# ML estimates for real and hypothetical materials (not first-principles results)

Task: estimate the ML-HSE06 hybrid DFT result for GaGeAs glass (atomic ratio Ga:Ge:As = 14:48:38) (remark: a learned potential made the glass).
Answer: estimated bandgap without tail states 1.7 eV

Task: estimate the ML-r²SCAN+D3 result for amorphous Ge29Si12Te29Se30 (remark: a learned potential made the glass).
Answer: estimated bandgap without tail states 1.3 eV